Machine-learning estimates, not calculations

When Lu on Zr's site next to W on Hf's site in HfZrO4 (space group Pc) (an ordered alloy) is calculated with ML-estimated HSE06 hybrid DFT (remark: shallow levels aren't counted), the transition level above valence band (-1/-2) is 4.88 eV.
When a Br substitutional on O next to C in an interstitial position in alpha-quartz SiO2 (space group P3_221) is calculated with ML-predicted HSE06 hybrid DFT, the binding energy (positive if they attract) (Br_O(+1) + C_i(+2) → Br_O–C_i(+3)) is -1.28 eV.
We ran ML-predicted HSE06 hybrid DFT on a substitutional Sn impurity next to Fe in an interstitial position in Si and found that its binding energy (positive if they attract) (Fermi level at the conduction band's bottom) is -0.01 eV.
When a Hf vacancy next to the O self-interstitial in m-HfO2 is calculated with surrogate HSE06 hybrid DFT, the binding energy (positive if they attract) (v_Hf(-4) + O_i(-2) → v_Hf–O_i(-6)) is -0.61 eV.
We ran surrogate HSE06 hybrid DFT on C on N's site next to interstitial O in wurtzite GaN (space group P63mc) and found that its binding energy (positive if they attract) (C_N(+1) + O_i(+1) + h⁺ → C_N–O_i(+3)) is 2.72 eV.
We ran surrogate HSE06 hybrid DFT on a Sn substitutional on Al next to an Y substitutional on Al in sapphire (Al2O3) and found that its binding energy (positive if they attract) (Sn_Al(-1) + Y_Al(0) + e⁻ → Sn_Al–Y_Al(-2)) is 0.37 eV.
When a N substitutional on O next to a N substitutional on O in cassiterite (SnO2) is calculated with surrogate HSE06 hybrid DFT, the binding energy (positive if they attract) (N_O(-1) + N_O(0) → N_O–N_O(-1)) is 0.2 eV.
When a W substitutional on Cd next to Cl in an interstitial position in CdTe (cadmium telluride) is calculated with estimated HSE06 hybrid DFT (remark: shallow levels aren't counted), the transition level above valence band (+3/+1) is 0 eV.